tetragonal PbIn2Te4 (lead indium telluride) [P4/ncc] | ML-r2SCAN+rVV10 | hole mass: 0.58 m_e
orthorhombic NbI2Br2 [Immm] | ML-r2SCAN+rVV10 | hole mass: 6.2 m_e
AgIn2Se3Cl [R-3m] | ML-r2SCAN meta-GGA | hole mass: 1.03 m_e
monoclinic Ba2YNpO6 (barium yttrium neptunium oxide) [C2/m] | ML-r2SCAN meta-GGA | hole mass: 12.4 m_e
monoclinic NaLiHfSe3 (sodium lithium hafnium selenide) [P21/m] | ML-r2SCAN meta-GGA | hole mass: 0.80 m_e
monoclinic SrReN3 (strontium rhenium nitride) [C2/c] | ML-r2SCAN meta-GGA | hole mass: 4.2 m_e
monoclinic Ac2PaPuN6 (actinium protactinium plutonium nitride) [P21/c] | ML-r2SCAN meta-GGA | hole mass: 1.35 m_e
orthorhombic NaLaGa4S8 (sodium lanthanum gallium sulfide) [Fddd] | ML-r2SCAN+rVV10 | hole mass: 1.43 m_e
ScSI [Pnma] | ML-r2SCAN+rVV10 | hole mass: 0.70 m_e
monoclinic H29C14N7O6 [P21] | ML-r2SCAN+rVV10 | hole mass: 12.7 m_e
monoclinic Cs2CaHfSe4 (cesium calcium hafnium selenide) [P2/m] | ML-r2SCAN+rVV10 | hole mass: 0.70 m_e
rhombohedral Ba2SrTi2O7 (barium strontium titanium oxide) [R-3m] | ML-r2SCAN meta-GGA | hole mass: 2.39 m_e
monoclinic Zr4Sb2O11 [C2/c] | ML-r2SCAN meta-GGA | hole mass: 2.93 m_e
monoclinic BeAs2H14C10I2N2 [C2/c] | ML-r2SCAN+rVV10 | hole mass: 3.5 m_e
monoclinic Ra6Gd4Sb6O27 [P21/m] | ML-r2SCAN meta-GGA | hole mass: 5.1 m_e
orthorhombic SrZn2O3 (strontium zinc oxide) [Pmn21] | ML-r2SCAN meta-GGA | hole mass: 2.18 m_e
cubic K7MgSi8 (potassium magnesium silicide) [Pa-3] | ML-r2SCAN meta-GGA | hole mass: 6.3 m_e
triclinic C11H17NO9Zn [P1] | ML-r2SCAN+rVV10 | hole mass: 7.9 m_e
triclinic K9Rb6YF18 (potassium rubidium yttrium fluoride) [P-1] | ML-r2SCAN meta-GGA | hole mass: 18.6 m_e
tetragonal Y4Zn7Se8S5 [I4/m] | ML-r2SCAN+rVV10 | hole mass: 0.91 m_e
rhombohedral LiBiTeS [R3m] | ML-r2SCAN meta-GGA | hole mass: 0.71 m_e
rhombohedral TiZr3S8 (titanium zirconium sulfide) [R-3m] | ML-r2SCAN+rVV10 | hole mass: 0.69 m_e
monoclinic LiCuSc2Se4 (lithium copper scandium selenide) [Pm] | ML-r2SCAN+rVV10 | hole mass: 0.62 m_e
orthorhombic Ba3ScInSb4 (barium scandium indium antimonide) [Pmn21] | ML-r2SCAN meta-GGA | hole mass: 0.63 m_e